Estimated by a model fitted to DFT

compound, theory, remark, work of separation [J/m²]
LaOCl(001) [P4/nmm]/ZnTe(100) [F-43m], ML-estimated r2SCAN+rVV10, -, 0.54
FeSn(10-10) [P6/mmm]/K2Se(111) [Fm-3m], ML-estimated r2SCAN+rVV10, this method failed a lab check: work of separation, 0.58
P-3m1 TiS2(0001) on I41/amd YPO4(100), ML-estimated r2SCAN+rVV10, -, 0.36
Hf3Ge2(100) [P4/mbm]/KAlF4(001) [P4/mbm], ML-estimated r2SCAN+rVV10, this method failed a lab check: work of separation, 0.67
Ru(10-10) [P6_3/mmc]/MoTe2(0001) [P6_3/mmc], ML-estimated r2SCAN+rVV10, this method failed a lab check: work of separation, 1.72
GeSb2Te4(0001) [R-3m]/BaGeO3(001) [P2_12_12_1], ML-estimated r2SCAN+rVV10, -, 0.28
ScSe(100) [Fm-3m]/PbSe(111) [Fm-3m], ML-estimated r2SCAN+rVV10, this method failed a lab check: work of separation, 0.44
CaMg2N2(0001) [P-3m1]/InSe(0001) [P6_3/mmc], ML-estimated r2SCAN+rVV10, -, 0.42
Ni2In3(10-10) [P-3m1]/PdCoO2(0001) [R-3m], ML-estimated r2SCAN+rVV10, -, 3.72
Ca2SnO4(101) [Pbam]/Ag2O(110) [Pn-3m], ML-estimated r2SCAN+rVV10, -, 1.49
MnIr(110) [P4/mmm]/IrO2(110) [P4_2/mnm], ML-estimated r2SCAN+rVV10, -, 3.47
Ca-terminated CaSnO3(010) (orthorhombic perovskite type)–Rh(001) interface, ML-estimated r2SCAN+rVV10, this method failed a lab check: a work of adhesion's change between two substrates, 1.39
GeTe(100) [Fm-3m]/BaCu2Se2(100) [Pnma], ML-estimated r2SCAN+rVV10, -, 0.83
YRh2(111) [Fd-3m]/CoB(001) [Pnma], ML-estimated r2SCAN+rVV10, -, 4.21
ZrTe3(001) [P2_1/m]/Y2C3(110) [I-43d], ML-estimated r2SCAN+rVV10, -, 1.78
Hf3AlN(021) [Cmcm]/Al(110) [Fm-3m], ML-estimated r2SCAN+rVV10, -, 2.84